{"formula": "Na₂C₂O₄Br₈·3H₂O", "sg": "C2", "xc": "ML-HSE06 hybrid DFT", "estimated band gap [eV]": 3.32}
{"formula": "Y₂AuZn₃Mo₄", "sg": "P-4m2", "xc": "ML-r2SCAN meta-GGA", "plasma frequency ωp [eV]": 3.37}
{"formula": "TiN(100)–single-layer PdSe₂ interface", "xc": "ML-r²SCAN+rVV10", "Wad (unrelaxed) [J/m2]": 1.42}
{"formula": "lanthanum borogermanate stillwellite", "sg": "P3₁", "case": "As_Ge center", "xc": "ML-HSE06 hybrid DFT", "remark": "further charges may be stable", "transition level ε(0/+) measured from the VBM [eV]": 3.72}
{"formula": "Mn₅O₉N", "sg": "P1", "xc": "ML-r²SCAN+U+rVV10", "electron effective mass m* [m_0]": 3.6}
{"formula": "ferric vanadate-II", "xc": "ML-r2SCAN meta-GGA", "isotopically pure average lattice thermal conductivity at 300 K (r2SCAN, BTE) [W m⁻¹ K⁻¹]": 9.9}
{"formula": "TiNb₂P", "sg": "I4₁/amd", "case": "Nb_Ti–Ti_Nb double antisite, charge: 0", "xc": "ML-r2SCAN meta-GGA", "energy cost of swapping two nearby atoms [eV]": 0.34}
{"formula": "amorphous Hg52Ga6S42", "xc": "ML-r²SCAN+D3", "remark": "a learned potential made the glass", "estimated band gap Eg excluding band-tail states [eV]": 1.67}
{"formula": "Ca2Ta5W3N7", "sg": "P4/nmm", "xc": "ML-r2SCAN meta-GGA", "ρ(300 K) [μΩ·cm]": 29.9}
{"formula": "Ca5Si3 on BAs(110)", "xc": "ML-r²SCAN with HSE06 band edges", "remark": "this method failed a lab check", "n-type Schottky barrier height [eV]": 1.52}
{"formula": "TiGe₂O₆", "sg": "Pnnm", "case": "O vacancy diffusion, ion charge: 2, path: the easiest", "xc": "ML-HSE06 on a learned potential's paths", "migration barrier [eV]": 1.25}
{"formula": "β-Al0.75In0.5Ga0.75O3/β-AlIn0.25Ga0.75O3 on β-Al0.25Ga1.75O3(010)", "xc": "an ML model of a dielectric-dependent hybrid + SOC", "remark": "this method failed a lab check", "valence band offset ΔEv (positive if lower in the second layer) [eV]": 0.14}
{"formula": "ZnBeSi₂N₄", "sg": "I-4", "xc": "ML-r2SCAN meta-GGA", "electronic part of the relative permittivity at the r²SCAN level": 4.61}
{"formula": "AlRuO₃", "sg": "P2₁2₁2", "case": "N_O center", "xc": "an ML model of the study of a defect (r²SCAN, against HSE06's band edges, with one trapped carrier's self-interaction removed)", "remark": "further charges may be stable", "ΔHf of the defect at EF = E_VBM + Eg/2 in its most favorable growth limit [eV]": 1.83}
{"formula": "SrSi7Ge28As14S", "sg": "R-3m", "case": "(0001) surface", "xc": "ML-r²SCAN+rVV10", "valence band maximum below the vacuum level [eV]": 3.47}
{"formula": "MgAl", "sg": "P6/mmm", "xc": "ML-r2SCAN meta-GGA", "formation energy per atom [eV per atom]": 0.05}
{"formula": "PbZrO₃/Ba₀.₅Sr₀.₅Hf₀.₇₅Ti₀.₂₅O₃ heterostructure, strained to K₀.₅Ag₀.₅TaO₃ (001)", "xc": "an ML model of a dielectric-dependent hybrid + SOC", "remark": "this method failed a lab check", "valence band offset ΔEv (positive if lower in the second layer) [eV]": 1.15}
{"formula": "spinel ZnSc₂S₄", "case": "Hᵢ center, growth conditions giving the lowest defect formation energy", "xc": "ML-r²SCAN with HSE06 band edges", "remark": "further charges may be stable", "E_form (EF at midgap) [eV]": 1.00}
{"formula": "MgGa2GeP4", "sg": "Pmn21", "xc": "ML-r2SCAN meta-GGA", "electron effective mass m* [m_0]": 0.44}
{"formula": "Pb(001) on top of YF₃(010)", "xc": "ML-r²SCAN+rVV10 with HSE06 band edges", "n-type Schottky barrier height [eV]": 3.46}
{"formula": "Y₄P₂AsS", "sg": "P2/m", "xc": "ML-r²SCAN+rVV10", "bulk modulus [GPa]": 92}
{"formula": "InScO₄", "sg": "P2/c", "case": "(11-1) slab, from the bulk band edges", "xc": "ML-HSE06 hybrid DFT", "valence band maximum below the vacuum level [eV]": 7.49}
{"formula": "MoS2", "sg": "P63/mmc", "case": "Ni on Mo's site", "xc": "ML-r²SCAN+rVV10 with HSE06 band edges", "remark": "further charges may be stable", "transition level ε(-/0) measured from the VBM [eV]": 0.64}
{"formula": "CaAg₂S₂", "sg": "P-3m1", "case": "(01-12) slab, from the bulk band edges", "xc": "ML-HSE06 hybrid DFT", "valence band maximum below the vacuum level [eV]": 5.48}